Calculated results with some random noise added

approximate HSE06 gives a Ge_{Si}-Ti_{Si} pair in 4H-carborundum (P6₃mc, #186) an E_b (> 0 is attractive) for (Ge_{Si}-Ti_{Si})⁻ from Ge_{Si}⁰ + Ti_{Si}⁻ of -0.18 eV. approximate HSE06 gives a N_{O}-Zn_{Ga} pair in indium gallium zinc oxide (P2/m, #10) (compositionally ordered alloy) (remark: the host may rearrange around N_O–Zn_Ga(+2); the host may rearrange around N_O(+3); N_O(+3) may not be converged) an E_b (> 0 is attractive) for (N_{O}-Zn_{Ga})²⁺ from N_{O}³⁺ + Zn_{Ga}⁻ of 1.99 eV. approximate HSE06 gives a N_{O}-W_{Hf} pair in hafnium zirconate (Pc, #7) (compositionally ordered alloy) (remark: N_O–W_Hf(+5) may not be converged; a level of N_O–W_Hf may be missing) an E_b (> 0 is attractive) for (N_{O}-W_{Hf})⁵⁺ from N_{O}³⁺ + W_{Hf}²⁺ of -0.62 eV. approximate HSE06 predicts that S on O's site next to Si on Zn's site in wurtzite ZnO (P63mc) has an E_b (> 0 is attractive) for (S_{O}-Si_{Zn})²⁺ from S_{O}⁰ + Si_{Zn}²⁺ of -0.78 eV. approximate HSE06 gives a Sn_{Si}-Coᵢ pair in elemental silicon-I an E_b (> 0 is attractive) for n-type limit, E_F = E_c of -0.3 eV. approximate HSE06 predicts that a Cl_{O}-Sc_{Zr} pair in monoclinic zirconium oxide has an E_b (> 0 is attractive) for (Cl_{O}-Sc_{Zr})⁰ from Cl_{O}⁺ + Sc_{Zr}⁻ of 0.37 eV. approximate HSE06 gives Nb on Mo's site next to a vacancy of S in 2H-MoS2 (P63/mmc) an E_b (> 0 is attractive) for (Nb_{Mo}-V_{S})⁰ from Nb_{Mo}⁻ + V_{S}⁰ + h⁺ of 0.14 eV. approximate HSE06 gives a P_{Si}-Zr_{Si} pair in quartz (silicon dioxide) (P3₂21, #154) an E_b (> 0 is attractive) for (P_{Si}-Zr_{Si})⁺ from P_{Si}⁺ + Zr_{Si}⁰ of 0.5 eV.